Learned estimates of DFT results for real and hypothetical materials (not simulated directly)

amorphous SiO2/HfO2 with an oxide layer of 75% Lu and 25% Eu was studied in ML-DFT (r2SCAN) (remark: a learned potential made the glass; this method failed a lab check; the HfO2 is largely crystalline), where its change in threshold voltage equals -0.30 V.
Within ML-DFT (r2SCAN), amorphous SiO2/HfO2 with an oxide layer of 50% Be and 50% Ta (remark: a learned potential made the glass; this method failed a lab check; the HfO2 is largely crystalline) is found to have a change in threshold voltage of 0.02 V.
a stack with a mixed oxide of silver (75%) and molybdenum (25%) between amorphous SiO2 and amorphous HfO2 was studied in ML-DFT (r2SCAN) (remark: a learned potential made the glass; this method failed a lab check; the HfO2 is largely crystalline), where its change in threshold voltage equals -0.86 V.
Within ML-DFT (r2SCAN), a stack with a mixed oxide of lutetium (75%) and aluminum (25%) between amorphous SiO2 and amorphous HfO2 (remark: a learned potential made the glass; this method failed a lab check; the HfO2 is largely crystalline) is found to have a change in threshold voltage of -0.18 V.
Within ML-DFT (r2SCAN), a stack with a mixed oxide of lithium (75%) and tantalum (25%) between amorphous SiO2 and amorphous HfO2 (remark: a learned potential made the glass; this method failed a lab check; the HfO2 is largely crystalline) is found to have a change in threshold voltage of -0.82 V.
a stack with a mixed oxide of barium (75%) and ytterbium (25%) between amorphous SiO2 and amorphous HfO2 was studied in ML-DFT (r2SCAN) (remark: a learned potential made the glass; this method failed a lab check; the HfO2 is largely crystalline), where its change in threshold voltage equals -1.16 V.
amorphous SiO2/HfO2 with an oxide layer of 75% B and 25% Sn was studied in ML-DFT (r2SCAN) (remark: a learned potential made the glass; this method failed a lab check; the HfO2 is largely crystalline), where its change in threshold voltage equals -0.13 V.
Within ML-DFT (r2SCAN), amorphous SiO2/HfO2 with an oxide layer of 75% Li and 25% Pb (remark: a learned potential made the glass; this method failed a lab check; the HfO2 is largely crystalline) is found to have a change in threshold voltage of -0.99 V.
Within ML-DFT (r2SCAN), a stack with a mixed oxide of phosphorus (75%) and boron (25%) between amorphous SiO2 and amorphous HfO2 (remark: a learned potential made the glass; this method failed a lab check; the HfO2 is largely crystalline) is found to have a change in threshold voltage of -0.43 V.
Within ML-DFT (r2SCAN), amorphous SiO2/HfO2 with an oxide layer of 75% Gd and 25% Sm (remark: a learned potential made the glass; this method failed a lab check; the HfO2 is largely crystalline) is found to have a change in threshold voltage of -0.46 V.
Within ML-DFT (r2SCAN), the a-SiO2/a-HfO2 interface with InO_x interlayer (In dose 10.9×10¹⁴ cm⁻²) (remark: a learned potential made the glass; this method failed a lab check; the HfO2 is largely crystalline) is found to have a change in threshold voltage of -0.17 V.
a stack with a mixed oxide of barium (50%) and scandium (50%) between amorphous SiO2 and amorphous HfO2 was studied in ML-DFT (r2SCAN) (remark: a learned potential made the glass; this method failed a lab check; the HfO2 is largely crystalline), where its change in threshold voltage equals -0.87 V.
Within ML-DFT (r2SCAN), an amorphous SiO2/HfO2 stack with an oxide layer whose cations are 50% dysprosium and 50% lutetium at a combined areal density of 10.9×10¹⁴ cm⁻² (remark: a learned potential made the glass; this method failed a lab check; the HfO2 is largely crystalline) is found to have a change in threshold voltage of -0.31 V.
a stack with a mixed oxide of boron (75%) and holmium (25%) between amorphous SiO2 and amorphous HfO2 was studied in ML-DFT (r2SCAN) (remark: a learned potential made the glass; this method failed a lab check; the HfO2 is largely crystalline), where its change in threshold voltage equals -0.21 V.
a stack with a mixed oxide of lithium (75%) and platinum (25%) between amorphous SiO2 and amorphous HfO2 was studied in ML-DFT (r2SCAN) (remark: a learned potential made the glass; this method failed a lab check; the HfO2 is largely crystalline), where its change in threshold voltage equals -0.93 V.
Within ML-DFT (r2SCAN), a stack with a mixed oxide of lanthanum (75%) and barium (25%) between amorphous SiO2 and amorphous HfO2 (remark: a learned potential made the glass; this method failed a lab check; the HfO2 is largely crystalline) is found to have a change in threshold voltage of -0.89 V.